Surrogate-model predictions

cubic Sc2O3 in Ia-3, Be–Sc defect pair (Be_i–Sc_i) by ML-hybrid DFT (HSE06) => binding energy of the complex (isolated defects minus complex) for EF = Ev + Eg/2 -1.22 eV
ZnO, Te-on-O substitution complexed with an interstitial vanadium atom by ML-estimated hybrid DFT (HSE06) => binding energy of the complex (isolated defects minus complex) for p-type limit, EF = Ev -0.44 eV
h-BN in P63/mmc, Al–O defect pair (Al_B–O_N) by surrogate hybrid DFT (HSE06) => binding energy of the complex (isolated defects minus complex) for n-type limit, EF = Ec 3.16 eV
monoclinic ZrO2 in P21/c, S–vacancy defect pair (S_O–V_Zr) by ML-predicted hybrid DFT (HSE06) => binding energy of the complex (isolated defects minus complex) for EF = Ev + Eg/2 2.87 eV
Ge, Lu–Co defect pair (Lu_Ge–Co_i) by surrogate hybrid DFT (HSE06) => binding energy of the complex (isolated defects minus complex) for neutral pair from neutral constituents 1.32 eV
GaN, Fe–Mn defect pair (Fe_Ga–Mn_Ga) by ML-predicted hybrid DFT (HSE06) => binding energy of the complex (isolated defects minus complex) for p-type limit, EF = Ev 0.06 eV
4H-SiC in P63mc, As on Si's site next to interstitial Na by surrogate hybrid DFT (HSE06) => binding energy of the complex (isolated defects minus complex) for As_Si^{1+} + Na_i^{1+} → (As_Si–Na_i)^{2+} -0.45 eV
GaP, vacancy–Li defect pair (V_P–Li_i) by estimated hybrid DFT (HSE06) => binding energy of the complex (isolated defects minus complex) for n-type limit, EF = Ec 1.86 eV
CuAu-type In0.5Ga0.5As, Ba–Cu defect pair (Ba_Ga–Cu_i), an ordered alloy by ML-estimated hybrid DFT (HSE06) => binding energy of the complex (isolated defects minus complex) for n-type limit, EF = Ec 0.49 eV
beta-Ga2O3 in C2/m, S–O defect pair (S_O–O_i) by estimated hybrid DFT (HSE06) => binding energy of the complex (isolated defects minus complex) for S_O^{0} + O_i^{0} → (S_O–O_i)^{0} 0.58 eV
cubic Y2O3, Ga–Sb defect pair (Ga_O–Sb_Y) by ML-hybrid DFT (HSE06) => binding energy of the complex (isolated defects minus complex) for Ga_O^{1-} + Sb_Y^{0} → (Ga_O–Sb_Y)^{1-} 1.64 eV
monoclinic HfO2 in P21/c, Zr on Hf's site next to interstitial H by ML-hybrid DFT (HSE06) => binding energy of the complex (isolated defects minus complex) for neutral pair from neutral constituents 0.21 eV
orthorhombic Si2N2O in Cmc21, B–Hf defect pair (B_Si–Hf_Si) by estimated hybrid DFT (HSE06) => binding energy of the complex (isolated defects minus complex) for B_Si^{1-} + Hf_Si^{2-} → (B_Si–Hf_Si)^{3-} -0.61 eV
monoclinic InGaZnO4 in P2/m, S–Sn defect pair (S_O–Sn_In), an ordered alloy by estimated hybrid DFT (HSE06) => binding energy of the complex (isolated defects minus complex) for S_O^{0} + Sn_In^{1+} → (S_O–Sn_In)^{1+} -0.12 eV
hafnon (HfSiO4), B–Nb defect pair (B_Si–Nb_Si) by surrogate hybrid DFT (HSE06) => binding energy of the complex (isolated defects minus complex) for B_Si^{1-} + Nb_Si^{1-} → (B_Si–Nb_Si)^{2-} -0.05 eV
anatase TiO2 in I41/amd, Si on Ti's site next to Zn on Ti's site by ML-hybrid DFT (HSE06) => binding energy of the complex (isolated defects minus complex) for EF = Ev + Eg/2 0.25 eV
AlN, Sn–Be defect pair (Sn_Al–Be_i) by surrogate hybrid DFT (HSE06) => binding energy of the complex (isolated defects minus complex) for Sn_Al^{1+} + Be_i^{0} → (Sn_Al–Be_i)^{1+} 1.1 eV
2H-WSe2 in P63/mmc, Al–Al defect pair (Al_W–Al_W) by ML-hybrid DFT (HSE06) => binding energy of the complex (isolated defects minus complex) for neutral pair from neutral constituents 0.78 eV
MgO, Mg–Mn defect pair (Mg_O–Mn_Mg) by ML-hybrid DFT (HSE06) => binding energy of the complex (isolated defects minus complex) for neutral pair from neutral constituents 1.92 eV
zinc-blende Si0.5Ge0.5 in F-43m, Ru–Sn defect pair (Ru_Si–Sn_Si), an ordered alloy by surrogate hybrid DFT (HSE06) => binding energy of the complex (isolated defects minus complex) for Ru_Si^{0} + Sn_Si^{0} → (Ru_Si–Sn_Si)^{0} 0.1 eV
bixbyite In2O3 in Ia-3, Be on In's site next to Sn on In's site by ML-hybrid DFT (HSE06) => binding energy of the complex (isolated defects minus complex) for Be_In^{0} + Sn_In^{1+} → (Be_In–Sn_In)^{1+} 0.15 eV
Si, B–Be defect pair (B_Si–Be_i) by surrogate hybrid DFT (HSE06) => binding energy of the complex (isolated defects minus complex) for p-type limit, EF = Ev 1.04 eV
2H-MoS2, Mg–Ta defect pair (Mg_Mo–Ta_Mo) by ML-estimated hybrid DFT (HSE06) => binding energy of the complex (isolated defects minus complex) for Mg_Mo^{0} + Ta_Mo^{1-} + h⁺ → (Mg_Mo–Ta_Mo)^{0} 0.4 eV
CdTe, Mn–N defect pair (Mn_Cd–N_i) by surrogate hybrid DFT (HSE06) => binding energy of the complex (isolated defects minus complex) for p-type limit, EF = Ev 0.24 eV
fluorite CaF2, Na–Cu defect pair (Na_Ca–Cu_i) by ML-hybrid DFT (HSE06) => binding energy of the complex (isolated defects minus complex) for Na_Ca^{1-} + Cu_i^{1+} → (Na_Ca–Cu_i)^{0} 0.82 eV
theta-Al2O3, Te–N defect pair (Te_O–N_i) by ML-hybrid DFT (HSE06) => binding energy of the complex (isolated defects minus complex) for Te_O^{0} + N_i^{0} → (Te_O–N_i)^{0} 0.35 eV
diamond (C), Ge–K defect pair (Ge_C–K_i) by surrogate hybrid DFT (HSE06) => binding energy of the complex (isolated defects minus complex) for Ge_C^{0} + K_i^{1+} + 2 e⁻ → (Ge_C–K_i)^{1-} -0.1 eV
ceria (CeO2), F–K defect pair (F_O–K_i) by ML-hybrid DFT (HSE06) => binding energy of the complex (isolated defects minus complex) for neutral pair from neutral constituents 0.02 eV
zinc-blende GaAs in F-43m, F on As's site next to N on As's site by ML-hybrid DFT (HSE06) => binding energy of the complex (isolated defects minus complex) for F_As^{0} + N_As^{0} → (F_As–N_As)^{0} 0.5 eV
zinc-blende ZnS, Ca–Na defect pair (Ca_Zn–Na_Zn) by estimated hybrid DFT (HSE06) => binding energy of the complex (isolated defects minus complex) for neutral pair from neutral constituents 0.12 eV
wurtzite BeO in P63mc, Nb–Zn defect pair (Nb_Be–Zn_Be) by surrogate hybrid DFT (HSE06) => binding energy of the complex (isolated defects minus complex) for Nb_Be^{1+} + Zn_Be^{0} → (Nb_Be–Zn_Be)^{1+} 0.22 eV
β-Si3N4 in P63/m, S–Y defect pair (S_N–Y_Si) by estimated hybrid DFT (HSE06) => binding energy of the complex (isolated defects minus complex) for S_N^{1+} + Y_Si^{1+} → (S_N–Y_Si)^{2+} 0.57 eV